Learned estimates of DFT results for real and hypothetical materials (not simulated directly)

[ML-r²SCAN+rVV10] Ga(010) on Mo2C(110) (ζ-Fe2N structure) (remark: this method failed a lab check): work of interfacial separation per unit area = 3.20 J/m^2
[ML-r²SCAN+rVV10] Nb(110)/Ti-terminated Ti₃SiC₂(0001) interface (remark: this method failed a lab check): work of interfacial separation per unit area = 4.49 J/m^2